Wherever a method is named below, the value is a machine-learned estimate of what it would give, not a calculation or measurement. Some random noise has been added.

Method: ML-estimated HSE06 hybrid DFT; property: association energy (neutral defects, positive if bound); structure: the Te-Au pair (Te_Ge–Au_i) in diamond-cubic germanium; value: 0.7 eV.
System: C_O-Bi_O in rock-salt magnesium oxide; functional: ML-estimated HSE06 hybrid DFT; complex binding energy (neutral pair from neutral constituents, > 0 is attractive): about 2.1 eV.
For a film of Ta(110) on AlF3(10-10) with 3.3e14 B atoms per square centimetre at the interface (remark: not checked against measurements), ML-estimated r2SCAN meta-GGA gives the work of separation (relaxed, with the impurity staying on whichever surface gives the lower energy) as 0.74 J/m².
According to ML-estimated HSE06 hybrid DFT, the binding energy (neutral defects, > 0 is attractive) for In on Ge's site next to interstitial Ru in diamond-cubic Ge (Fd-3m) equals 1.0 eV.
The predicted E_b (neutral pair from neutral constituents, positive means attraction) for interstitial S next to interstitial Sc in diamond cubic Si (Fd-3m), using ML-estimated HSE06 hybrid DFT, is 1.5 eV.
The entry for a film of Ir(001) on Na2O(111) with a sheet density of 1.1e15 F atoms per cm² at the interface (remark: this method failed a lab check: a work of adhesion's change between two substrates) records the ML-estimated r2SCAN+rVV10 relaxed separation work (lower of the values for leaving the impurity on the film or on the substrate) as 1.6 J/m².
Note that the ML-estimated r2SCAN meta-GGA dopant segregation energy (positive if the dopant prefers the semiconductor interior to every interface site) for an interstitial W atom at the interface of a-Al0.7Ca0.3O1.35 on SiGe3(001) (remark: an idealized interface; a learned potential made the glass) is -0.9 eV.
For a system consisting of a single Ag interstitial trapped by a vacant site bordered by one Ga in substitutional positions in diamond-cubic Ge (Fd-3m), the ML-estimated HSE06 hybrid DFT trap binding energy (last interstitial only, all species neutral, positive if trapped) is about 3.8 eV.
Within ML-estimated HSE06 hybrid DFT, the association energy (positive = bound) for neutral defects for ruthenium at an interstitial site next to a lithium-for-silicon substitution in zinc-blende Si0.5Ge0.5 (ordered arrangement of the alloy atoms) comes to 2.7 eV.
The ML-estimated HSE06 hybrid DFT data give the E_bind for neutral defects (positive = bound) for an In-on-Ga substitution neighboring an O interstitial in beta-gallium oxide (C2/m) as 0.1 eV.
For the Eb (neutral pair from neutral constituents, isolated defects minus complex) for the Sb-S pair (Sb_Si–S_Ge) in zinc-blende SiGe (an ordered alloy), the ML-estimated HSE06 hybrid DFT value is about 1.1 eV.
